Estimates, from a fitted model

# ML-estimated Debye temperature Θ_D [K]; ML-estimated polycrystalline shear modulus [GPa]; ML-estimated Young modulus [GPa]; ML-estimated thermal conductivity [W m⁻¹ K⁻¹]; ML-estimated polycrystalline bulk modulus [gigapascals]
Co1 Fe2 Mn1 O6 528 70 187 5.3 185
ZnCr3Se3Br3Cl2 210 17.3 44.1 1.52 32.4
WB3.78P0.42 701 206 482 35.7 256
Mn1 O12 P4 Rb1 391 28.1 66 2.35 41.0
Ni4 Sn4 Ta3 313 63 168 8.0 138
Lu1 Sn6 Ta6 307 78 198 7.5 135
B6PdSc2 796 156 378 36.3 200
Si2 Te6 Zn3 185 16.1 41.2 2.13 31.6
Li2 Re3 Si5 434 103 259 15.2 169
B1 O2 Ta1 496 127 320 20.6 228
Cmcm BaZn2S3 298 30.6 78 1.32 54
Ti2.84Zr2.16Sn3 322 58 152 5.6 107
Au3 Fe1 V3 285 63 172 5.6 177
Hf0.08Nb0.92 250 33.2 86 24.7 168
Ti2.88Nb0.12Pt 340 60 166 10.4 168
Ni1 Si1 Sm1 290 44.0 117 8.1 107
P-6m2 TaGe0.0927Si0.8343 402 116 297 16.5 216
Au1 Os2 Pt1 279 107 279 39.4 288
Ba9 Be6 O23 Sm2 V2 373 45.4 118 1.37 92
Cu1 Ge1 O2 376 38.1 96 5.4 73
Al1.01Co0.4653Fe0.0297Ni0.495 538 87 220 34.8 167
CeSn3Mo 196 39.6 102 2.31 77
Co1 Sn1 Te1 V1 251 40.5 107 4.36 86
GdHo 177 24.2 60 8.3 39.8